1. (Pb,La)O_x-inserted amorphous SiO2/HfO2 (inserted cations: 75% Pb, 25% La): ML-DFT-r2SCAN (remark: a learned potential made the glass; this method failed a lab check; the HfO2 is largely crystalline) change in threshold voltage -0.849 V
2. amorphous SiO2/HfO2 with an oxide layer of 50% Mg and 50% Ho, at 10.9×10¹⁴ cations/cm²: ML-DFT-r2SCAN (remark: a learned potential made the glass; this method failed a lab check; the HfO2 is largely crystalline) change in threshold voltage -0.335 V
3. (Ga,Ge)O_x-inserted amorphous SiO2/HfO2 (inserted cations: 50% Ga, 50% Ge): ML-DFT-r2SCAN (remark: a learned potential made the glass; this method failed a lab check; the HfO2 is largely crystalline) change in threshold voltage 0.069 V
4. (Ra,Zr)O_x-inserted amorphous SiO2/HfO2 (inserted cations: 50% Ra, 50% Zr): ML-DFT-r2SCAN (remark: a learned potential made the glass; this method failed a lab check; the HfO2 is largely crystalline) change in threshold voltage -0.739 V
5. (B,Ag)O_x-inserted amorphous SiO2/HfO2 (inserted cations: 75% B, 25% Ag): ML-DFT-r2SCAN (remark: a learned potential made the glass; this method failed a lab check; the HfO2 is largely crystalline) change in threshold voltage -0.624 V
6. amorphous SiO2/HfO2 with an oxide layer of 75% Ca and 25% Mo: ML-DFT-r2SCAN (remark: a learned potential made the glass; this method failed a lab check; the HfO2 is largely crystalline) change in threshold voltage -0.673 V
7. (Cs,Pa)O_x-inserted amorphous SiO2/HfO2 (inserted cations: 50% Cs, 50% Pa): ML-DFT-r2SCAN (remark: a learned potential made the glass; this method failed a lab check; the HfO2 is largely crystalline) change in threshold voltage -0.930 V
8. (Sr,Ti)O_x-inserted amorphous SiO2/HfO2 (inserted cations: 75% Sr, 25% Ti): ML-DFT-r2SCAN (remark: a learned potential made the glass; this method failed a lab check; the HfO2 is largely crystalline) change in threshold voltage -0.921 V
9. a-SiO2/(Be,In)O_x/a-HfO2 (interlayer with Be:In = 50:50 and 3.6×10¹⁴ cations cm⁻²): ML-DFT-r2SCAN (remark: a learned potential made the glass; this method failed a lab check; the HfO2 is largely crystalline) change in threshold voltage -0.038 V
10. a-SiO2/(W,Nb)O_x/a-HfO2 (interlayer with W:Nb = 50:50 and 10.9×10¹⁴ cations cm⁻²): ML-DFT-r2SCAN (remark: a learned potential made the glass; this method failed a lab check; the HfO2 is largely crystalline) change in threshold voltage -0.211 V
11. (Ga,Gd)O_x-inserted amorphous SiO2/HfO2 (inserted cations: 75% Ga, 25% Gd): ML-DFT-r2SCAN (remark: a learned potential made the glass; this method failed a lab check; the HfO2 is largely crystalline) change in threshold voltage -0.056 V
12. amorphous SiO2/HfO2 with an oxide layer of Ce, at 10.9×10¹⁴ cations/cm²: ML-DFT-r2SCAN (remark: a learned potential made the glass; this method failed a lab check; the HfO2 is largely crystalline) change in threshold voltage -0.486 V
13. amorphous SiO2/HfO2 with an oxide layer of 75% Sn and 25% P: ML-DFT-r2SCAN (remark: a learned potential made the glass; this method failed a lab check; the HfO2 is largely crystalline) change in threshold voltage -0.159 V
14. (Na,Rb)O_x-inserted amorphous SiO2/HfO2 (inserted cations: 75% Na, 25% Rb): ML-DFT-r2SCAN (remark: a learned potential made the glass; this method failed a lab check; the HfO2 is largely crystalline) change in threshold voltage -1.846 V
15. (C,W)O_x-inserted amorphous SiO2/HfO2 (inserted cations: 50% C, 50% W): ML-DFT-r2SCAN (remark: a learned potential made the glass; this method failed a lab check; the HfO2 is largely crystalline) change in threshold voltage -0.342 V
16. (Mo,Lu)O_x-inserted amorphous SiO2/HfO2 (inserted cations: 75% Mo, 25% Lu): ML-DFT-r2SCAN (remark: a learned potential made the glass; this method failed a lab check; the HfO2 is largely crystalline) change in threshold voltage -0.166 V